Calculated results with some random noise added

Task: estimate the approximate hybrid DFT (HSE06) result for Lu on Hf's site next to Sc on Hf's site in monoclinic HfO2 (space group P21/c).
Answer: binding energy E$_b$ (neutral defects, energy cost of separating the pair) -0.03 eV

Q: What does approximate hybrid DFT (HSE06) give for the v$_{Te}$–Cl$_{Te}$ complex in zinc-blende CdTe (space group F$\bar{4}$3m)?
A: The binding energy E$_b$ (Cl$_{Te}^{+1}$ + v$_{Te}^{+2}$ ⇌ (Cl$_{Te}$–v$_{Te}$)$^{+3}$, energy cost of separating the pair) is -0.34 eV.

Task: estimate the approximate hybrid DFT (HSE06) result for Cl on O's site next to N on O's site in alpha-Al2O3 (space group R-3c).
Answer: binding energy E$_b$ (Cl$_{O}^{+1}$ + N$_{O}^{+1}$ ⇌ (Cl$_{O}$–N$_{O}$)$^{+2}$, energy cost of separating the pair) 0.27 eV

Q: What does approximate hybrid DFT (HSE06) give for B on Ga's site next to C on N's site in wurtzite GaN (space group P63mc) (remark: B_Ga–C_N(+4) has rearranged away from the named sites; B_Ga–C_N(+3) has rearranged away from the named sites)?
A: The (+3/+4) thermodynamic transition level below the conduction band edge is 3.03 eV.

Task: estimate the approximate hybrid DFT (HSE06) result for the F$_{i}$–P$_{Si}$ complex in 4H-SiC.
Answer: (0/+2) thermodynamic transition level above the valence band edge 0.39 eV

Q: What does approximate hybrid DFT (HSE06) give for Na migration by the vacancy mechanism in ZnSe (space group F-43m) (zinc-blende, on Zn's site, paired with a vacancy of Zn, charge -3) (remark: The guest and the vacancy have formal charges of one sign, so they may repel, and be kept together only by the definition; In r2SCAN a form with the empty site further from the guest, or the host further rearranged, lies up to 0.2 eV below the lowest compact form; The r2SCAN search in 128 sites also met a path whose top is at only about 1.0 eV)?
A: The E$_{mig}$ for 3D diffusion is 1.32 eV.

Q: What does approximate hybrid DFT (HSE06) give for the H$_{i}$–O$_{N}$ complex in wurtzite AlN?
A: The binding energy E$_b$ (O$_{N}^{+1}$ + H$_{i}^{+1}$ ⇌ (O$_{N}$–H$_{i}$)$^{+2}$, energy cost of separating the pair) is -0.48 eV.

Q: What does approximate hybrid DFT (HSE06) give for the v$_{O}$–N$_{O}$ complex in B1 MgO (remark: N_O–v_O(+5) may not be converged)?
A: The (+2/+5) thermodynamic transition level above the valence band edge is 0.02 eV.

Q: What does approximate hybrid DFT (HSE06) give for Sn$_{i}$ migration in β-Ga$_2$O$_3$ (+4 charge state) (remark: r2SCAN's barrier changed by +0.36 eV from the smaller supercell to the larger, so it may not be converged in the cell's size; In r2SCAN a form with the displaced host atom further from the guest, or the host further rearranged, lies up to 0.5 eV below the lowest compact form)?
A: The [0 0 1] migration barrier is 0.87 eV.

Task: estimate the approximate hybrid DFT (HSE06) result for the Si$_{B}$–B$_{N}$ complex in h-BN (space group P6$_3$/mmc) (remark: B_N–Si_B(-3) may not be converged).
Answer: binding energy E$_b$ (Fermi energy at the conduction band edge, energy cost of separating the pair) -0.37 eV

Task: estimate the approximate DFT (r2SCAN) result for Na$_{i}$ migration in rutile SnO$_2$ (+1 charge state).
Answer: [0 0 1] migration barrier 0.43 eV

Q: What does approximate hybrid DFT (HSE06) give for the C$_{Si}$–B$_{Si}$ complex in beta-Si$_3$N$_4$ (space group P6$_3$/m)?
A: The binding energy E$_b$ (B$_{Si}^{0}$ + C$_{Si}^{+1}$ ⇌ (B$_{Si}$–C$_{Si}$)$^{+1}$, energy cost of separating the pair) is 0.84 eV.

Task: estimate the approximate hybrid DFT (HSE06) result for the F$_{i}$–Sc$_{Zr}$ complex in baddeleyite (ZrO$_2$) (remark: Sc_Zr–F_i can rearrange into a lower defect; F_i can rearrange into a lower defect).
Answer: binding energy E$_b$ (Fermi energy at mid-gap, energy cost of separating the pair) 0.29 eV

Q: What does approximate hybrid DFT (HSE06) give for the H$_{i}$–Ge$_{Y}$ complex in bixbyite Y$_2$O$_3$?
A: The binding energy E$_b$ (neutral defects, energy cost of separating the pair) is 3.3 eV.

Task: estimate the approximate hybrid DFT (HSE06) result for the Ge$_{Si}$–Ge$_{Si}$ complex in quartz (SiO$_2$) (space group P3$_2$21) (remark: Ge_Si–Ge_Si(-2) has rearranged away from the named sites; some electrons of Ge_Si–Ge_Si(-2) may be the host's own; the host may rearrange around Ge_Si–Ge_Si(-2)).
Answer: binding energy E$_b$ (Ge$_{Si}^{-1}$ + Ge$_{Si}^{-1}$ ⇌ (Ge$_{Si}$–Ge$_{Si}$)$^{-2}$, energy cost of separating the pair) 0.64 eV

Task: estimate the approximate DFT (r2SCAN) result for N migration by the vacancy mechanism in Y3Al5O12 (space group Ia-3d) (garnet, on O's site, paired with a vacancy of O, charge +1).
Answer: E$_{mig}$ for 3D diffusion 1.31 eV